ML estimates for possibly hypothetical materials

[ML-DFT-r2SCAN] melt-quenched amorphous La19Si17.5O63.5 (remark: a learned potential made the glass): static relative permittivity = 14.6
[ML-DFT-r2SCAN] melt-quenched amorphous Sn21.5Ga7.7Zn4In3.3O63.5 (remark: a learned potential made the glass): static relative permittivity = 14.2
[ML-DFT-r2SCAN] melt-quenched amorphous Ta18Nb7.8Si3.2O71 (remark: a learned potential made the glass): static relative permittivity = 17.4
[ML-DFT-r2SCAN] amorphous Zr71Mg14Ga9Ge6 oxide (remark: a learned potential made the glass): static relative permittivity = 20.2
[ML-DFT-r2SCAN] melt-quenched amorphous Zr–Hf–Si–In–O–N (23 at.% Zr, 5.8 at.% Hf, 5.1 at.% Si, 5.1 at.% In, 32.4 at.% O and 28.7 at.% N) (remark: a learned potential made the glass): static relative permittivity = 24.6
[ML-DFT-r2SCAN] melt-quenched amorphous Zn15.5In14.3Si11O59.1 (remark: a learned potential made the glass): static relative permittivity = 11.3
[ML-DFT-r2SCAN] melt-quenched amorphous Te21.4Nb8.3Ti2.2O68.1 (remark: a learned potential made the glass): static relative permittivity = 25.7
[ML-DFT-r2SCAN] melt-quenched amorphous Sn26.4Si4.1Al3.4O66.1 (remark: a learned potential made the glass): static relative permittivity = 13.0
[ML-DFT-r2SCAN] melt-quenched amorphous SiBN:H (20 at.% Si, 16 at.% B, 27 at.% N and 37 at.% H, 2.492 g/cc) (remark: a learned potential made the glass): static relative permittivity = 8.3
[ML-DFT-r2SCAN] amorphous Si80Co20 oxide (remark: a learned potential made the glass): static relative permittivity = 4.54
[ML-DFT-r2SCAN] melt-quenched amorphous Te26.7Al8O65.3 (remark: a learned potential made the glass): static relative permittivity = 16.5
[ML-DFT-r2SCAN] amorphous Y54Zr28La13Hf5 oxide (remark: a learned potential made the glass): static relative permittivity = 21.2
[ML-DFT-r2SCAN] melt-quenched amorphous GeAsSe (atomic ratio Ge:As:Se = 44:31:25) (remark: a learned potential made the glass): static relative permittivity = 19.9
[ML-DFT-r2SCAN] melt-quenched amorphous BC (atomic ratio B:C = 41:59, 2.582 g/cc) (remark: a learned potential made the glass): static relative permittivity = 15.4
[ML-DFT-r2SCAN] melt-quenched amorphous LuSbTe (atomic ratio Lu:Sb:Te = 14:21:65) (remark: a learned potential made the glass): static relative permittivity = 34.2
[ML-DFT-r2SCAN] amorphous Hf62Lu35Te3 oxide (remark: a learned potential made the glass): static relative permittivity = 17.7